Source of all values: a machine-learned model estimating the named method's output, not calculations or measurements. Some random noise has been added.

Using estimated HSE06, we find that the binding energy Eb (neutral pair from neutral constituents, energy released on pairing) for In_Si–Na_Ge in zinc-blende SiGe (ordered mixed crystal) is 1.05 eV.
For B substituting for Si where NbGe$_{2}$ meets Si(001) (remark: an idealized interface), we find the estimated r2SCAN best-site segregation energy (interface minus semiconductor interior) to be -0.6 eV.
Modelling As substituting for O next to Mg substituting for Hf in HfO2 (Pca21) with estimated HSE06, one finds that the complex binding energy for neutral pair from neutral constituents (positive means attraction) is 2.93 eV.
If estimated HSE06 is used for the chromium-scandium pair (Cr_B–Sc_i) in h-BN, the resulting binding energy (positive if they attract) (between neutral defects) is 2.5 eV.
In estimated r2SCAN+rVV10, the relaxed work of separation (cost per unit area of detaching the film, with the impurity on the more favourable face) associated with the In(101)/TiN(110) (rock salt structure) boundary decorated with F at a coverage of 1.06 ML (remark: this method has passed no lab check, and failed one on pairs that react) is 0.61 J/m2.
The estimated HSE06 result for the complex binding energy (energy cost of separating the pair) for neutral defects of the Ag_{Al}-Si_{N} complex in wurtzite AlN (P63mc, no. 186) is about 3.1 eV.
If estimated HSE06 is used for a pair made of As on the F site and Zr on the Ca site in calcium fluoride (CaF2) (Fm-3m, no. 225), the resulting pairing energy (positive if bound) for neutral defects is 4.03 eV.
The predicted relaxed adhesion energy (work per area to split the interface, minimized over which surface keeps the impurity) for Ag(001) in contact with Pd$_{2}$Si(11$\bar{2}$1) (Fe2P structure) across an interface containing Mn impurities at 3.8e14 cm⁻² (remark: not checked against measurements), using estimated r2SCAN, is 1.9 J/m2.
Note on a layer of Ca(001) on a substrate of WC-terminated W$_{2}$C(110) (ζ-Fe2N structure) with S at 4.2 atoms per nm² sandwiched between them (remark: not checked against measurements): interfacial work of separation (both surfaces relaxed, impurity retained by the one that binds it more strongly) with estimated r2SCAN is 2.32 J/m2.
Within the estimated HSE06 approximation, the Eb for neutral pair from neutral constituents (isolated defects minus complex) for the Mo–Sc complex (Mo_i–Sc_Si) in diamond cubic silicon takes the value 2.33 eV.
For reference, the estimated HSE06 pairing energy (> 0 is attractive) for neutral defects for the H_i-V_Ti complex in rutile titanium dioxide is 3.7 eV.
